{"compound": "RbMgBrCl2", "space_group": "P4/mmm", "method": "ML-r2SCAN+rVV10 shifted to the HSE06 gap", "Abbe number Vd": 44.7}
{"compound": "Mg4SnTeSe4", "space_group": "#160", "method": "ML-r2SCAN meta-GGA", "atomisation energy per atom [eV/atom]": 3.43}
{"compound": "GaZr4N2S", "space_group": "P-6m2", "method": "ML-r2SCAN meta-GGA", "crystal density [g/cm^3]": 6.61}
{"compound": "Hf8RhSN5", "space_group": "#12", "method": "ML-r2SCAN meta-GGA", "mean sound velocity vm [km s⁻¹]": 3.36}